Properties predicted by machine learning for known or invented materials.

Task: estimate the ML-HSE06 result for Cd3MnP2Br2 (P2/m).
Answer: predicted minimum direct energy gap 1.91 eV

Task: estimate the ML-r2SCAN+rVV10 result for Sn2CdCaSe6 (C2/c).
Answer: predicted minimum direct energy gap 1.05 eV

Q: What does ML-r²SCAN give for Ga3BAs4 (P-43m)?
A: The predicted minimum direct energy gap is 1.12 eV.

Q: What does ML-r2SCAN+U give for Ga2RaO6 (Cmcm)?
A: The predicted minimum direct energy gap is 3.30 eV.

Q: What does ML-HSE06 give for SnTiZrFeO6 (R3m)?
A: The predicted minimum direct energy gap is 2.66 eV.

Task: estimate the ML-r2SCAN+rVV10 result for C10H14DySb3O10 (P-1) (remark: 4f levels left out).
Answer: predicted minimum direct energy gap 3.83 eV

Q: What does ML-HSE06 give for K2SnNp2Se6 (C2/m)?
A: The predicted minimum direct energy gap is 1.59 eV.

Task: estimate the ML-r2SCAN+U result for Ta2CoCaO7 (P-1).
Answer: predicted minimum direct energy gap 3.31 eV